According to ML-r2SCAN, the (221) surface of Mo2OsB2 [Pnnm] has a work function Φ of 4.89 eV.